compound & space group & functional & result \\
\hline
LaMgCu2Ga2 & P-3m1, no. 164 & ML-r²SCAN & modulus of rigidity 46 GPa \\
K15Li3Sn2Ge4O21 & P21/c & ML-HSE & estimated energy band gap 4.5 eV \\